an ML model of a dielectric-dependent hybrid + spin-orbit coupling predicts that the Sr₀.₅Ba₀.₅HfO₃/SrZrO₃ heterojunction, (001) orientation, at the in-plane lattice constant of LaYO₃ (remark: this method failed a lab check) has a valence band step from SrZrO₃ to Ba₀.₅Sr₀.₅HfO₃ of 0.05 eV.
an ML model of a dielectric-dependent hybrid + spin-orbit coupling gives β-Al1.25Ga0.75O3/β-Ga2O3 on β-In0.25Ga1.75O3(−201) (remark: this method failed a lab check) a valence band step from β-Ga₂O₃ to β-Al₁.₂₅Ga₀.₇₅O₃ of -0.23 eV.
an ML model of a dielectric-dependent hybrid + spin-orbit coupling predicts that the β-AlGaO₃/β-Al₀.₂₅In₀.₅Ga₁.₂₅O₃ heterojunction, (001) orientation, at the in-plane lattice constant of β-Al₀.₇₅Ga₁.₂₅O₃ (remark: this method failed a lab check) has a valence band step from β-Al₀.₂₅In₀.₅Ga₁.₂₅O₃ to β-AlGaO₃ of -0.40 eV.
an ML model of a dielectric-dependent hybrid + spin-orbit coupling predicts that the SrGe₀.₂₅Sn₀.₇₅O₃/Sr₀.₅Ba₀.₅GeO₃ heterojunction, (001) orientation, at the in-plane lattice constant of SrTiO₃ (remark: this method failed a lab check) has a valence band step from Ba₀.₅Sr₀.₅GeO₃ to SrSn₀.₇₅Ge₀.₂₅O₃ of -0.75 eV.